ML estimates (not calculations).

Ba4H4Li2O6 (Cc), at 300 K by ML-r2SCAN+rVV10 → kL (no isotope scattering) 1.6 W m-1 K-1
Sn4K5Cs15P12 (P-1) by ML-r2SCAN+D4 → isotopically pure average lattice thermal conductivity at 300 K (r2SCAN, BTE) 0.30 W m-1 K-1
SnWTe2Se2 (P-6m2), at 300 K by ML-r2SCAN+rVV10 → kL (no isotope scattering) 12 W m-1 K-1
YThNi2Sb2 (F-43m), at 300 K by ML-r2SCAN meta-GGA → kL (no isotope scattering) 5 W m-1 K-1
Rb4Mg4Al4Sb4AsP3 (Imm2), temperature: 300 by ML-r2SCAN+rVV10 → isotopically pure average lattice thermal conductivity at 300 K (r2SCAN, BTE) 2.2 W m-1 K-1
BaMg3B2O6Cl2 (P-3), at 300 K by ML-r2SCAN meta-GGA → kL (no isotope scattering) 2.9 W m-1 K-1
Al2InHgAs3Se (Pmm2), temperature: 300 by ML-r2SCAN meta-GGA → isotopically pure average lattice thermal conductivity at 300 K (r2SCAN, BTE) 3 W m-1 K-1
C6H6N2O4S (P21), at 300 K by ML-r2SCAN meta-GGA → kL (no isotope scattering) 1.5 W m-1 K-1
MoTiLa3AsO10 (Cc), at 300 K by ML-r2SCAN+U → kL (no isotope scattering) 2.3 W m-1 K-1
In2Ag2Te3S (C2), temperature: 300 by ML-r2SCAN meta-GGA → isotopically pure average lattice thermal conductivity at 300 K (r2SCAN, BTE) 0.9 W m-1 K-1
BiScB2O6 (R-3) by ML-r2SCAN+rVV10 → isotopically pure average lattice thermal conductivity at 300 K (r2SCAN, BTE) 5 W m-1 K-1
HfNdKS4 (C2/c), at 300 K by ML-r2SCAN+rVV10 → kL (no isotope scattering) 1.9 W m-1 K-1
RbTlSb4PtSe8 (P21/c), temperature: 300 by ML-r2SCAN+rVV10 → isotopically pure average lattice thermal conductivity at 300 K (r2SCAN, BTE) 0.4 W m-1 K-1
PdFeF6 (R-3), at 300 K by ML-r2SCAN+U → kL (no isotope scattering) 9 W m-1 K-1
MgSi3Ni3O10 (P21), at 300 K by ML-r2SCAN meta-GGA → kL (no isotope scattering) 6 W m-1 K-1
Sc2O2Se (C2/c), at 300 K by ML-r2SCAN meta-GGA → kL (no isotope scattering) 7 W m-1 K-1
Zn2Ge2Se6 (C2/m), at 300 K by ML-r2SCAN+rVV10 → kL (no isotope scattering) 4 W m-1 K-1
CaAl2S4 (calcium thioaluminate) (Pnma), at 300 K by ML-r2SCAN meta-GGA → kL (no isotope scattering) 4 W m-1 K-1
Tb4Si3S12 (P21/c), at 300 K by ML-r2SCAN+rVV10 → kL (no isotope scattering) 0.9 W m-1 K-1
Ti3La2MgSr2O12 (P1) by ML-r2SCAN meta-GGA → isotopically pure average lattice thermal conductivity at 300 K (r2SCAN, BTE) 2.3 W m-1 K-1
MnPS4 (P-1), at 300 K by ML-r2SCAN+rVV10 → kL (no isotope scattering) 4 W m-1 K-1
HeRb2P2Pt (P2/c), temperature: 300 by ML-r2SCAN meta-GGA → isotopically pure average lattice thermal conductivity at 300 K (r2SCAN, BTE) 0.9 W m-1 K-1
TiCoTeO6 (P-31c), at 300 K by ML-r2SCAN+U → kL (no isotope scattering) 6 W m-1 K-1
CsKSeO3 (P-3m1), at 300 K by ML-r2SCAN+rVV10 → kL (no isotope scattering) 1.1 W m-1 K-1
BiY3Na4S8 (R-3m), temperature: 300 by ML-r2SCAN meta-GGA → isotopically pure average lattice thermal conductivity at 300 K (r2SCAN, BTE) 2.4 W m-1 K-1
Au4Tl4ZrHf3O20 (C2/c), temperature: 300 by ML-r2SCAN meta-GGA → isotopically pure average lattice thermal conductivity at 300 K (r2SCAN, BTE) 3.1 W m-1 K-1
NbBiAg2O6 (R3), temperature: 300 by ML-r2SCAN meta-GGA → isotopically pure average lattice thermal conductivity at 300 K (r2SCAN, BTE) 1.2 W m-1 K-1
CdAgSbSe4 (I-4) by ML-r2SCAN+rVV10 → isotopically pure average lattice thermal conductivity at 300 K (r2SCAN, BTE) 1.2 W m-1 K-1
TaLiGeO5 (P21/c) by ML-r2SCAN meta-GGA → isotopically pure average lattice thermal conductivity at 300 K (r2SCAN, BTE) 6 W m-1 K-1
AlInHgTe4 (I-4) by ML-r2SCAN meta-GGA → isotopically pure average lattice thermal conductivity at 300 K (r2SCAN, BTE) 1.7 W m-1 K-1
Ca2Nb2O7 (calcium pyroniobate) (Cmcm), at 300 K by ML-r2SCAN meta-GGA → kL (no isotope scattering) 3 W m-1 K-1
LiZr3Be2BS10 (Cmm2) by ML-r2SCAN+rVV10 → isotopically pure average lattice thermal conductivity at 300 K (r2SCAN, BTE) 4 W m-1 K-1